These calculated values have been blurred a little, so none is exact

approximate r2SCAN gives interstitial Br diffusion in ZnSe (F-43m) (zinc-blende, charge -1) an activation energy for migration (in all three dimensions) of 0.47 eV.
approximate r2SCAN predicts that Li interstitial in the +1 charge state in ZnTe (zinc-blende) has a migration enthalpy (in all three dimensions) of 0.51 eV.
approximate r2SCAN predicts that Au atom at an interstitial site [+1] in Si3N4 (β-phase) has a migration barrier (along [0 0 1]) of 0.35 eV.
approximate r2SCAN gives interstitial La diffusion in InP (F-43m) (zinc-blende, charge +3) a migration barrier (in all three dimensions) of 0.9 eV.
approximate r2SCAN predicts that Au_int, q = -1 in Cu2O (Pn-3m) (cuprite) (remark: The lowest form's or the saddle's largest moves, in the smaller cell and then in HSE06, add up to over 0.8 Å, so HSE06's value is less sure) has an energy barrier for diffusion (excluding formation) (in all three dimensions) of 0.42 eV.
approximate r2SCAN gives the +2 state of S_i in ZnO (P63mc) (wurtzite) a kinetic barrier to long-range diffusion (within the (0 0 1) plane) of 0.39 eV.
approximate r2SCAN gives Co(i)(+3) in TiO2 (rutile) (remark: 1 of the search's elastic bands or relaxations gave no result, which could hide a lower path; The test that the top is a first-order saddle didn't settle; At the highest saddle the closed shell isn't the lowest electronic state; If the spin changes on the way, to 2 unpaired electrons, the barrier in r2SCAN could be as low as 1.09 eV; If the spin changes on the way, to 2 unpaired electrons, the barrier in HSE06 could be as low as 0.88 eV; If the spin changes on the way, to 4 unpaired electrons, the barrier in r2SCAN in the smaller cell could be as low as 1.37 eV) an energy barrier for diffusion (excluding formation) (along [0 0 1]) of 2.6 eV.
approximate r2SCAN predicts that Mg_int in the +2 charge state in Y3Al5O12 (Ia-3d) (garnet) has a migration energy (in all three dimensions) of 1.14 eV.